Compound; Space group; Theory; Remark; Result
W2TmKO8; C2/c; ML-r²SCAN; -; m*_DOS,h 6.9 m_e
BeMg2Se3; Cc; ML-r²SCANh; -; predicted direct gap Eg^dir 4.05 eV
Pt3Sn on GaP (110); -; ML-r²SCAN with HSE06 band edges; this method failed a lab check; Schottky barrier height for holes 0.92 eV
Sr7Ba7As7PCl12; P-3; ML-r²SCAN + SOC; -; spin-splitting coefficient α for conduction electrons 0.0000 eV Å